Estimates, from a fitted model

ML-estimated formation enthalpy [eV/atom]
Al2C3: -0.01
CeMg2: -0.12
Li3Mg: -0.03
K3ScF6 (C2/c): -3.58
Dy2Cl: -1.30
GdZn0.2Mg0.8O2.968: -3.22
Cu2NHO5: -0.66
ZnCu2C4H10: 0.02
PtS0.9Se0.1: -0.41
NdTa0.96Sb0.04O4: -3.50
gold(III) phosphate: -1.46
Nd3CoSe7In: -1.52
AgYF4 (P-6): -3.31
Cs2Cr2Hg13S20: -0.44
Na2AgIO: -1.20
Cu4C: 0.29
HO2Gd: -2.83
Al4Er: -0.33
Y3S4: -2.36
YSb3: -0.65
Ca2Dy9Cr3In4O26: -3.13
Er2Zn2O5: -2.98
terbium(III) hydride: -0.63
SiWO4: -2.48
EuBi2O4: -1.95
H4BrO: -0.76
Y3Sb5O12: -2.43
CsHBr2: -1.34
TbTeCl: -2.02
Pr2TiTeSe4: -1.69
HgCo: 0.19
PtCo3: -0.11